Within ML-r2SCAN, Ni6WAl5 [Cmmm, #65] is found to have a highest plasma frequency of 4.3 eV.

ordered Hf0.75Zr0.25C [R-3m, #166] was studied in ML-r2SCAN, where its highest plasma frequency equals 3.4 eV.

La2Pd3InSb4 [P-4m2, #115] was studied in ML-r²SCAN+rVV10, where its highest plasma frequency equals 3.8 eV.

Within ML-r2SCAN, Y2Pt4Hg3Sn [P-4m2, #115] is found to have a highest plasma frequency of 4.5 eV.

Within ML-r2SCAN, Cu2Au4ZnIn [R-3m, #166] is found to have a highest plasma frequency of 8.3 eV.

Y3Mg5AlFe2Ni [P-62m, #189] was studied in ML-r2SCAN, where its highest plasma frequency equals 3.1 eV.

TaMg2Rh4In [P4/mmm, #123] was studied in ML-r2SCAN, where its highest plasma frequency equals 3.6 eV.

Ba2PtAu [Amm2, #38] was studied in ML-r2SCAN, where its highest plasma frequency equals 4.4 eV.

Sc6AuCu5 [Cmmm, #65] was studied in ML-r2SCAN, where its highest plasma frequency equals 4.8 eV.

Within ML-r2SCAN, Ti4Rh3 [R-3] is found to have a highest plasma frequency of 3.3 eV.

VMo7 [P4/mmm, #123] was studied in ML-r2SCAN, where its highest plasma frequency equals 7.3 eV.

Within ML-r²SCAN+rVV10, Ba2Pd3Bi5 [Ibam] is found to have a highest plasma frequency of 3.1 eV.

ScBiCo [Cmcm, #63] was studied in ML-r2SCAN, where its highest plasma frequency equals 5.1 eV.

Within ML-r²SCAN+rVV10, La6CTc5 [C2/m] is found to have a highest plasma frequency of 2.7 eV.

Within ML-r2SCAN, CaTiGa [P4/nmm] is found to have a highest plasma frequency of 2.7 eV.

Within ML-r2SCAN, ordered Hf0.5Zr0.5Ga3 [P4/mmm, #123] is found to have a highest plasma frequency of 7.0 eV.

ordered La3Sn0.5Ge0.5 [P4/mmm, #123] was studied in ML-r2SCAN, where its highest plasma frequency equals 4.1 eV.

Within ML-r²SCAN+rVV10, Mg2Zn5Cd3Sn10Sb20 [P-3m1, #164] is found to have a highest plasma frequency of 1.9 eV.

Within ML-r2SCAN, Nb2Mn3Pd [P63/mmc, #194] is found to have a highest plasma frequency of 1.9 eV.

Within ML-r2SCAN, CaCd3Sb2RuO8 [P3, #143] is found to have a highest plasma frequency of 1.1 eV.

Sc4MgAl5 [P4/mmm, #123] was studied in ML-r2SCAN, where its highest plasma frequency equals 3.8 eV.

CuMgS2 [R3m, #160] was studied in ML-r2SCAN, where its highest plasma frequency equals 3.5 eV.

Mg3Rh4Tl2H [I4/mmm, #139] was studied in ML-r2SCAN, where its highest plasma frequency equals 4.7 eV.

InAsPd5Ru2Pt5 [P4/mmm, #123] was studied in ML-r2SCAN, where its highest plasma frequency equals 4.6 eV.

CuAlGa [P4/nmm] was studied in ML-r2SCAN, where its highest plasma frequency equals 8.3 eV.

AgYIn [P4/nmm, #129] was studied in ML-r2SCAN, where its highest plasma frequency equals 4.3 eV.

Yb2ScGaPd2Au6 [C2/m] was studied in ML-r2SCAN, where its highest plasma frequency equals 3.9 eV.

Sn4Pd3 [R-3m, #166] was studied in ML-r2SCAN, where its highest plasma frequency equals 6.9 eV.

Within ML-r2SCAN, SrSi6Al2 [P4/mmm, #123] is found to have a highest plasma frequency of 4.4 eV.

Within ML-r²SCAN+rVV10, Ba2Sr2InBi4 [P3m1] is found to have a highest plasma frequency of 2.2 eV.

Within ML-r2SCAN, BaSc3Zn4 [P4/mmm] is found to have a highest plasma frequency of 4.0 eV.

Within ML-r2SCAN, Mn8NiSn3Sb8 [Cmcm, #63] is found to have a highest plasma frequency of 3.8 eV.